Machine-learning estimates, not calculations

When Ag occupying one Ga site next to interstitial Be in zinc-blende GaAs is calculated with surrogate HSE06, the defect-pair binding energy for Ag_Ga(-2) + Be_i(+2) → Ag_Ga–Be_i(0) is 1.78 eV.
When W substituting for Zr and one Fe atom in place of a host Zr atom side by side in monoclinic ZrO2 is calculated with ML-estimated HSE06 (remark: shallow levels aren't counted), the location of ε(+2/+1) above the valence band edge is 0.89 eV.
When a complex of a V_O vacancy and an extra, interstitial Ni atom in fluorite CeO2 is calculated with ML-predicted HSE06 (remark: shallow levels aren't counted), the +1/0 level relative to the VBM is 2.83 eV.
When a complex of substitutional Pd on the C sublattice and a vacant Si site in 4H-SiC is calculated with estimated HSE06 (remark: shallow levels aren't counted), the energy of the -1/-2 transition above the valence band top is 2.36 eV.
We ran ML-HSE06 on the nearest-neighbour configuration of the Re_Ti substitutional defect and Cu occupying one Ti site in antiferrodistortive SrTiO3 and found that its binding energy of the complex formed via Cu_Ti(-2) + Re_Ti(+3) → Cu_Ti–Re_Ti(+1) is 0.48 eV.
We ran estimated HSE06 on the Re_Si substitutional defect with a single Re atom replacing Si as its nearest neighbour in α-quartz SiO2 and found that its binding energy (Fermi level at the conduction band's bottom) is 0.82 eV.
When substitutional W on the In site directly beside one Y atom in place of a host In atom in InGaZnO4 (P2/m) (an ordered alloy) is calculated with ML-predicted HSE06 (remark: shallow levels aren't counted), the location of ε(+3/+2) above the valence band edge is 2.07 eV.
We ran ML-HSE06 on Mg at a site normally held by Hf immediately neighbouring an extra Na atom between lattice sites in monoclinic HfO2 (remark: shallow levels aren't counted) and found that its ε(+1/-1) − E_V is 0.99 eV.
We ran surrogate HSE06 on F on the O site paired with La on the Sn site in rutile SnO2 and found that its energy lowering upon pairing, F_O(+1) + La_Sn(+1) → F_O–La_Sn(+2) is 0.37 eV.
When the nearest-neighbour pair of a single Li interstitial and the B_Si substitutional defect in beta-Si3N4 (P63/m) is calculated with surrogate HSE06 (remark: shallow levels aren't counted), the (+1/0) level measured from the valence band maximum is 0.15 eV.
When N at an O site paired with an extra, interstitial Li atom in corundum (Al2O3) is calculated with surrogate HSE06, the complex binding energy for total charge +2 is -0.17 eV.
When a complex of substitutional Ca on the In sublattice and a vacancy on the In site in bixbyite In2O3 (Ia-3) is calculated with ML-estimated HSE06, the pair binding energy (Ca_In(0) + v_In(+2) → Ca_In–v_In(+2)) is 1.39 eV.
We ran ML-predicted HSE06 on the La_Zr-Mn_i complex in HfZrO4 (Pc) (an ordered alloy) and found that its energy gain upon La_Zr(0) + Mn_i(+5) → La_Zr–Mn_i(+5) is 0.76 eV.
We ran ML-HSE06 on I substituting for S paired with Re in place of one Mo atom in 2H-MoS2 (P63/mmc) and found that its reaction energy gain for I_S(+1) + Re_Mo(+1) → I_S–Re_Mo(+2) is -0.6 eV.
When one Cu atom in an interstitial position paired with the P_Ge substitutional defect at nearest-neighbour distance in diamond-cubic Ge (Fd-3m) is calculated with ML-predicted HSE06 (remark: shallow levels aren't counted), the (+2/0) level measured from the valence band maximum is 0.53 eV.
When C on F's site next to Cl on F's site in fluorite CaF2 is calculated with ML-HSE06, the pair binding energy (C_F(+5) + Cl_F(0) → C_F–Cl_F(+5)) is 1.7 eV.
When a complex of the vanadium interstitial and substitutional Re on the Ga site in β-gallium sesquioxide (C2/m, #12) is calculated with surrogate hybrid DFT (HSE06) (remark: shallow levels aren't counted), the transition level below conduction band (+3/+2) is 1.63 eV.
We ran ML-predicted HSE06 on Sn occupying one La site directly beside Ca occupying one Al site in rhombohedral LaAlO3 (R-3c) and found that its binding energy (positive if they attract) (Fermi level at mid-gap) is 0.63 eV.
When the Cl-on-Te substitution directly beside a single F atom replacing Te in zinc-blende CdTe is calculated with ML-estimated HSE06 (remark: shallow levels aren't counted), the ε(+2/0) referenced to the valence band edge is 1.21 eV.
We ran ML-estimated r2SCAN on O substituting Ta and migrating via a Ta vacancy in Ta (bcc) and found that its migration barrier is 0.98 eV.
When Mo on Be's site next to interstitial N in bromellite (BeO) is calculated with ML-predicted HSE06, the binding energy associated with Mo_Be(+2) + N_i(-1) → Mo_Be–N_i(+1) is 3.35 eV.
We ran surrogate HSE06 on an interstitial C atom adjacent to the F_i defect in rutile TiO2 (P42/mnm) (remark: shallow levels aren't counted) and found that its transition level above valence band (+1/0) is 2.42 eV.
When a complex of Ti substituting for Zn and an extra H atom between lattice sites at nearest-neighbour separation in zinc-blende ZnS is calculated with estimated HSE06 (remark: shallow levels aren't counted), the transition level above valence band (+1/0) is 2.05 eV.
We ran ML-estimated HSE06 on a complex of the Ag_Si substitutional defect and Pt occupying one Si site at nearest-neighbour separation in diamond cubic Si (Fd-3m) and found that its binding energy evaluated at the conduction band's bottom is 1.39 eV.